Rb3Lu3Tl4S8's room-temperature ML-estimated band gap energy is 2.73 eV.
It is well established that the ML-estimated band gap of Ba₃Si₀.₆Ge₀.₄O is 1.09 eV.
Li0.55Cu1.45SnZnS4 / ML-estimated band gap / 1.31 eV
Summary
RbPr₀.₈La₀.₂O₂
ML-estimated band gap: 5.7 electron-volts
IIRC the ML-estimated band gap energy of NaCeSe₂ is around 2.4 eV.
In contrast, Na₁.₈Cs₁.₂InP₂ has an ML-estimated energy gap of 1.42 eV.
Nd4O3N2 [C2/c] is described by an ML-estimated band-gap energy of 1.95 eV.
As a reference point, TaGeH₆C₂Cl₅ has an ML-estimated band-gap energy of 3.83 eV.